| Compound | Space group | System | Method | VBM depth below vacuum [eV] |
|---|---|---|---|---|
| tetragonal yttrium zirconium titanium oxide (Y2ZrTiO7) | P4_1 | (100) face | ML-r2SCAN | 5.91 |
| orthorhombic manganese aluminum oxide (MnAl2O5) | Cmcm | (110) face | ML-r2SCAN | 6.59 |
| orthorhombic SrMgSiO4 | Pnma | (100) face | ML-r2SCAN | 4.27 |
| orthorhombic yttrium copper oxide (YCuO3) | Pnma | (100) face | ML-r2SCAN+U+rVV10 | 6.28 |